# Neural-network predictions

Compound, Space group, Case, Method, Remark, Result
Pb(PoO₃)₂, "P2₁/c, No. 14", (011) slab, ML-r2SCAN+rVV10, -, specific surface energy 0.8 J/m2
crystalline Mo3Zn on amorphous HfSiO4 with 4.5 O/nm² between them, -, -, ML-r²SCAN, a learned potential made the glass, work of adhesion W_ad for rigid separation 1.5 J/m2
Ba3Si6O12N2, Cm, (110) surface, ML-r²SCAN, -, E_vac − E_VBM 5.3 eV
Mg2Au, Fd-3m, -, ML-r²SCAN, -, bulk resistivity at room temperature 15 μΩ·cm